Estimated by a model fitted to DFT

ML-r²SCAN+rVV10 gives R-3m B13C2(0001) on Fd-3m ZrW2(111) a W$_{sep}$ of 6.2 J/m^2.
ML-r²SCAN+rVV10 gives hexagonal VP(10-10)/hexagonal Dy(10-11) a W$_{sep}$ of 3.1 J/m^2.
ML-r²SCAN+rVV10 gives Pm-3m YMg(100) on R-3 SbI3(10-11) (remark: this method failed a lab check: work of separation) a W$_{sep}$ of 2.7 J/m^2.
ML-r²SCAN+rVV10 gives the B-terminated CuAl2-type W$_{2}$B(001)/Na(110) interface (remark: this method has passed no lab check, and failed one on pairs that react) a W$_{sep}$ of 1.6 J/m^2.
ML-r²SCAN+rVV10 predicts that tetragonal Ta$_{2}$Si(112)/tetragonal Ta$_{2}$Ni(110) has a W$_{sep}$ of 6.2 J/m^2.
ML-r²SCAN+rVV10 predicts that Cmcm FeAl6(001) on P63/mmc Re(0001) has a W$_{sep}$ of 4.4 J/m^2.
ML-r²SCAN+rVV10 predicts that tetragonal YSi$_{2}$(001)/orthorhombic CoB(110) has a W$_{sep}$ of 3.6 J/m^2.
ML-r²SCAN+rVV10 gives Pm-3m ScPt(110) on Cmcm Hf3AlN(001) a W$_{sep}$ of 2.9 J/m^2.
ML-r²SCAN+rVV10 predicts that cubic ScAl$_{3}$(111)/palmierite-type Ba$_{3}$V$_{2}$O$_{8}$(0001) (remark: this method failed a lab check: work of separation) has a W$_{sep}$ of 0.7 J/m^2.
ML-r²SCAN+rVV10 predicts that orthorhombic W$_{2}$C(010)/C40 NbGe$_{2}$(10-10) has a W$_{sep}$ of 4.2 J/m^2.
ML-r²SCAN+rVV10 gives hexagonal Zr(10-11)/cubic ScN(100) (remark: this method failed a lab check: work of separation) a W$_{sep}$ of 2.5 J/m^2.
ML-r²SCAN+rVV10 predicts that P-6m2 WC(10-10) on Pbcn V2C(110) has a W$_{sep}$ of 5.4 J/m^2.
ML-r²SCAN+rVV10 gives trigonal AlPO$_{4}$(10-10)/rhombohedral ScBO$_{3}$(10-11) a W$_{sep}$ of 1.7 J/m^2.
ML-r²SCAN+rVV10 gives cubic ZrB$_{12}$(110)/monoclinic InNbO$_{4}$(110) (remark: this method failed a lab check: work of separation) a W$_{sep}$ of 2.5 J/m^2.
ML-r²SCAN+rVV10 predicts that an orthorhombic Ag2BaSnSe4(001)/M'-GdTaO4(010) junction has a W$_{sep}$ of 0.5 J/m^2.
ML-r²SCAN+rVV10 gives cubic TiN(100)/cubic LaPt$_{2}$(100) a W$_{sep}$ of 1.8 J/m^2.
ML-r²SCAN+rVV10 predicts that cubic YPd$_{3}$(100)/cubic HfC(100) has a W$_{sep}$ of 2.8 J/m^2.
ML-r²SCAN+rVV10 gives face-centered cubic Ni(111)/orthorhombic BaPbO$_{3}$(100) (remark: this method failed a lab check: work of separation) a W$_{sep}$ of 2.9 J/m^2.
ML-r²SCAN+rVV10 gives hexagonal V$_{2}$AlC(0001)/hexagonal MgB$_{2}$(10-11) a W$_{sep}$ of 4.1 J/m^2.
ML-r²SCAN+rVV10 gives Sr(111) on N-ended Ti3AlN(111) (antiperovskite structure) (remark: this method has passed no lab check, and failed one on pairs that react) a W$_{sep}$ of 1.8 J/m^2.
ML-r²SCAN+rVV10 predicts that I4/mcm Cr5B3(001) on I4/mmm MoSi2(110) has a W$_{sep}$ of 5.3 J/m^2.
ML-r²SCAN+rVV10 gives orthorhombic ScSi(010)/orthorhombic FeAl$_{3}$Si$_{2}$(001) a W$_{sep}$ of 2.3 J/m^2.
ML-r²SCAN+rVV10 predicts that rhombohedral PdCoO$_{2}$(0001)/tetragonal BiOBr(001) (remark: this method failed a lab check: work of separation) has a W$_{sep}$ of 1.2 J/m^2.
ML-r²SCAN+rVV10 predicts that defect chalcopyrite ZnIn$_{2}$Se$_{4}$(100)/orthorhombic Sr$_{2}$In$_{2}$O$_{5}$(100) has a W$_{sep}$ of 1.2 J/m^2.
ML-r²SCAN+rVV10 gives cubic HfW$_{2}$(100)/A15 Nb$_{3}$Te(110) a W$_{sep}$ of 5.9 J/m^2.
ML-r²SCAN+rVV10 predicts that tetragonal Hf$_{2}$Si(001)/chalcopyrite AgInTe$_{2}$(001) (remark: this method failed a lab check: work of separation) has a W$_{sep}$ of 2.6 J/m^2.
ML-r²SCAN+rVV10 predicts that cubic KCl(100)/CaFe2O4-type SrIn$_{2}$O$_{4}$(001) has a W$_{sep}$ of 0.6 J/m^2.
ML-r²SCAN+rVV10 predicts that orthorhombic BaAg$_{2}$(011)/orthorhombic ScAlN$_{2}$(100) [wurtzite (11-20)] (remark: this method failed a lab check: work of separation) has a W$_{sep}$ of 1.1 J/m^2.
ML-r²SCAN+rVV10 gives P6/mmm NbB2(10-11) on R-3m RbLuO2(0001) (remark: this method failed a lab check: work of separation) a W$_{sep}$ of 0.5 J/m^2.
ML-r²SCAN+rVV10 predicts that B2 VTc(110)/cubic YPd$_{3}$(110) has a W$_{sep}$ of 4.4 J/m^2.
ML-r²SCAN+rVV10 predicts that cubic BN(110)/PuBr3-type DyCl$_{3}$(001) has a W$_{sep}$ of 0.3 J/m^2.
ML-r²SCAN+rVV10 predicts that hexagonal AuSn(10-10)/tetragonal TiAlN$_{2}$(110) [rock salt (100)] has a W$_{sep}$ of 1 J/m^2.